tetragonal AlInN₂ (I4̄2d), antisite In on the Al sublattice, at the chemical potential limit most favorable to the defect
functional: ML-r2SCAN with HSE06 band edges
remark: further charges may be stable
charge-state 0 formation energy (E_F at the VB maximum): 0.74 eV